# Properties predicted by machine learning

Within ML-HSE06, the B₂Si₂O₇ (0 0 1) surface [C2/m] (from the bulk band edges) is found to have an ionisation energy of 9.82 eV. the boron carbide (0001) surface [R3̄m] (from the bulk band edges) was studied in ML-HSE06, where its ionisation energy equals 6.33 eV. the barium metavanadate (1 1 1̄) surface [C2/c] (from the bulk band edges) was studied in ML-r²SCAN+U, where its ionisation energy equals 8.02 eV. the Ag₂CdGeSe₄ (2 1 0) surface [Pna2₁] (from the bulk band edges) was studied in ML-r2SCAN, where its ionisation energy equals 5.66 eV. Within ML-HSE06, the LiTaWN₄ (1 0 0) surface [Pmn2₁] (from the bulk band edges) is found to have an ionisation energy of 6.46 eV. Within ML-HSE06, the LiCdSb (101̄0) surface [P6₃mc] (from the bulk band edges) is found to have an ionisation energy of 3.42 eV. Within ML-r2SCAN, the La₂Si₃O₉ (101̄0) surface [P6₃/m] (from the bulk band edges) is found to have an ionisation energy of 6.92 eV. Within ML-r²SCAN+rVV10, the MgSc₂Te₂Se₂ (0 0 1) surface [P2/m] (from the bulk band edges) is found to have an ionisation energy of 5.13 eV. Within ML-r2SCAN, the (110) surface of Ba3Sc(CO3)F7 [Cmcm] (from the bulk band edges) is found to have an ionisation energy of 5.99 eV. Within ML-r2SCAN, the MgAl₃PTe₄ (1 0 1̄) surface [P1] (from the bulk band edges) is found to have an ionisation energy of 5.86 eV. Within ML-r²SCAN+rVV10, the C₁₂H₈Cl₂B₄Ni (0 0 1) surface [P2₁/c] (from the bulk band edges) is found to have an ionisation energy of 5.66 eV. the SrSiTeO₆ (112̄2) surface [P312] (from the bulk band edges) was studied in ML-r2SCAN, where its ionisation energy equals 7.54 eV. Within ML-HSE06, the Sr₂CrF₇ (1 0 2̄) surface [P2₁/c] (from the bulk band edges) is found to have an ionisation energy of 8.27 eV. Within ML-HSE06, the KLaNiWO₆ (1 0 0) surface [P2₁/m] (from the bulk band edges) is found to have an ionisation energy of 5.82 eV. Within ML-HSE06, the (110) surface of BaSr3O4 [P4/mmm] (from the bulk band edges) is found to have an ionisation energy of 4.18 eV. Within ML-r²SCAN+U, the Sr₂MnO(SbO₄)₂ (0 1 0) surface [Cc] (from the bulk band edges) is found to have an ionisation energy of 6.35 eV. The (110) surface of Cs3Li2GaMo4O16 [I-42d] (from the bulk band edges) was studied in ML-HSE06, where its ionisation energy equals 8.39 eV. the gadolinium zirconate (1 0 0) surface [P4₁2₁2] (from the bulk band edges) was studied in ML-r2SCAN, where its ionisation energy equals 5.65 eV. the YSbSe₃ (0 0 1) surface [P2₁/m] (from the bulk band edges) was studied in ML-r²SCAN+rVV10, where its ionisation energy equals 5.61 eV. the Mg₃B₆C₈ (101̄0) surface [P6₃] (from the bulk band edges) was studied in ML-r2SCAN, where its ionisation energy equals 4.25 eV. the Mg₃Ga₂O₇ (3 1 0) surface [Cmc2₁] (from the bulk band edges) was studied in ML-r²SCAN+U, where its ionisation energy equals 6.72 eV. The (10-2) surface of CaIrF5 [C2/c] (from the bulk band edges) was studied in ML-HSE06, where its ionisation energy equals 6.79 eV. Within ML-r²SCAN+rVV10, the Bi₂InSe₄I (0 0 1) surface [C2/m] (from the bulk band edges) is found to have an ionisation energy of 6.28 eV. the CuAl₂PSe₂ (1110) surface [I4̄m2] (from the bulk band edges) was studied in ML-r2SCAN, where its ionisation energy equals 5.15 eV.